ML-r2SCAN with HSE06 band edges gives the Hf2Cu–SiGe (100) interface (remark: this method failed a lab check) an electron barrier of 0.48 eV. ML-r2SCAN+rVV10 with HSE06 band edges gives a Cu monovacancy (V_Cu) in Cu2SiTe3 in Cc (remark: further charges may be stable) a transition level above valence band (0/-1) of 0.01 eV.